Zn2MgZrSe5 (Cmc21)
functional: ML-r2SCAN + SOC
SOC-induced valence-band spin splitting: 0.0 meV

YTaN3 (P1, no. 1)
functional: ML-r2SCAN + SOC
SOC-induced valence-band spin splitting: 12.2 meV

BaSrPm2In4I14 (I-4, no. 82)
functional: ML-r2SCAN + SOC
SOC-induced valence-band spin splitting: 1.2 meV

C5H10P2O6 (P21, no. 4)
functional: ML-r2SCAN + SOC
SOC-induced valence-band spin splitting: 0.0 meV

C16H14CuON2S3 (P-1, no. 2)
functional: ML-r2SCAN + SOC
SOC-induced valence-band spin splitting: 0.0 meV

CsRbCdSnTe4 (P-42c)
functional: ML-r2SCAN + SOC
SOC-induced valence-band spin splitting: 0.1 meV

Rb4IBr3 (Cmmm, no. 65)
functional: ML-r2SCAN + SOC
SOC-induced valence-band spin splitting: 0.0 meV

Al2GeSe6 (C2/c, no. 15)
functional: ML-r2SCAN + SOC
SOC-induced valence-band spin splitting: 0.0 meV

K8Li12Sn2Ge5Pb3O30 (P-1, no. 2)
functional: ML-r2SCAN + SOC
SOC-induced valence-band spin splitting: 0.0 meV

BiNi2ScO6 (P321, no. 150)
functional: ML-r2SCAN + SOC
SOC-induced valence-band spin splitting: 6.0 meV

SrAgBiSe3 (P21/m, no. 11)
functional: ML-r2SCAN + SOC
SOC-induced valence-band spin splitting: 0.0 meV

RbCl3 (Cmcm)
functional: ML-r2SCAN + SOC
SOC-induced valence-band spin splitting: 0.0 meV

RaIn6Se4S6 (I213, no. 199)
functional: ML-r2SCAN + SOC
SOC-induced valence-band spin splitting: 0.3 meV

AgDy3O5 (C2/m)
functional: ML-r2SCAN + SOC
SOC-induced valence-band spin splitting: 0.0 meV

Nb4MoO13 (P21/m, no. 11)
functional: ML-r2SCAN + SOC
SOC-induced valence-band spin splitting: 0.0 meV

Rb3K(BF4)4 (Pm, no. 6)
functional: ML-r2SCAN + SOC
SOC-induced valence-band spin splitting: 0.4 meV